Machine-learning estimates, not calculations

At the ML-estimated r2SCAN+rVV10 level, LaSb(100) (Fm3̄m) on top of LaRu₂(100) (Fd3̄m) shows a work of separation of 1.8 J/m².
At the ML-estimated r2SCAN+rVV10 level, InPO₄(011) (Cmcm) on top of Cu₂ZnSnS₄(100) (I4̄) shows a work of separation of 1.2 J/m².
According to ML-estimated r2SCAN+rVV10, HfIr₃(111) (Pm3̄m) on top of Be(0001) (P6₃/mmc) has a work of separation of 4.7 J/m².
At the ML-estimated r2SCAN+rVV10 level, WP₂(111) (Cmc2₁) on top of PtGe₂(010) (Pnnm) shows a work of separation of 2.3 J/m².
According to ML-estimated r2SCAN+rVV10, V₃B₄(110) (Immm) on top of CaS(100) (Fm3̄m) (remark: this method failed a lab check: work of separation) has a work of separation of 1.2 J/m².
According to ML-estimated r2SCAN+rVV10, VIr₃(111) (Pm3̄m) on top of La₄Ti₃O₁₂(011̄2) (R3̄) (remark: this method failed a lab check: work of separation) has a work of separation of 1.8 J/m².
At the ML-estimated r2SCAN+rVV10 level, Mo₅Si₃(110) (I4/mcm) on top of Ta₃Al₂C(100) (P4₁32) shows a work of separation of 4.4 J/m².
According to ML-estimated r2SCAN+rVV10, NbGe₂(101̄1) (P6₂22) on top of NbSi₂(101̄1) (P6₂22) has a work of separation of 4.5 J/m².
According to ML-estimated r2SCAN+rVV10, P63/mmc Er(0001) on R-3m GeSb2Te4(0001) (remark: this method failed a lab check: work of separation) has a work of separation of 2 J/m².
According to ML-estimated r2SCAN+rVV10, Tm(0001) (P6₃/mmc) on top of Ni₂In₃(0001) (P3̄m1) has a work of separation of 2.9 J/m².
At the ML-estimated r2SCAN+rVV10 level, MgBr₂(0001) (P3̄m1) on top of Y₃TaO₇(110) (C222₁) shows a work of separation of 0.3 J/m².
At the ML-estimated r2SCAN+rVV10 level, Pnma Ni2Ge(100) on P-6m2 NbN(10-11) shows a work of separation of 3.7 J/m².
According to ML-estimated r2SCAN+rVV10, CaSnO₃(011̄2) (R3̄) on top of SiC(111)A (F4̄3m) has a work of separation of 2.9 J/m².
At the ML-estimated r2SCAN+rVV10 level, RuAl(100) (Pm3̄m) on top of CdO(100) (Fm3̄m) (remark: this method failed a lab check: work of separation) shows a work of separation of 2.1 J/m².
At the ML-estimated r2SCAN+rVV10 level, Nb₂C(011) (Pnma) on top of LaMg(100) (Pm3̄m) shows a work of separation of 2.3 J/m².
At the ML-estimated r2SCAN+rVV10 level, SrHfO₃(001) (Pnma) on top of ScNbO₄(010) (P2/c) shows a work of separation of 1.3 J/m².
According to ML-estimated r2SCAN+rVV10, I41/amd Zr9S2(001) on P4132 Nb3Al2C(100) has a work of separation of 4.1 J/m².
According to ML-estimated r2SCAN+rVV10, Fm-3m Yb(100) on Fd-3m YPt2(110) has a work of separation of 3.1 J/m².
At the ML-estimated r2SCAN+rVV10 level, WC(101̄0) (P6̄m2) on top of SrNbO₃(010) (Pnma) shows a work of separation of 3.4 J/m².
At the ML-estimated r2SCAN+rVV10 level, YSi₂(101̄1) (P6/mmm) on top of Bi₄Se₃(0001) (R3̄m) shows a work of separation of 0.6 J/m².
According to ML-estimated r2SCAN+rVV10, ScB₁₂(111) (Fm3̄m) on top of NbB₂(0001) (P6/mmm) has a work of separation of 7.8 J/m².
At the ML-estimated r2SCAN+rVV10 level, Nb₃S₄(112̄0) (P6₃/m) on top of PdGe(101) (Pnma) shows a work of separation of 1.4 J/m².
At the ML-estimated r2SCAN+rVV10 level, LaAlO₃(112̄0) (R3̄c) on top of KCl(110) (Fm3̄m) shows a work of separation of 0.5 J/m².
At the ML-estimated r2SCAN+rVV10 level, NiAl(110) (Pm3̄m) on top of Th₃Sb₄(110) (I4̄3d) (remark: this method failed a lab check: work of separation) shows a work of separation of 1.9 J/m².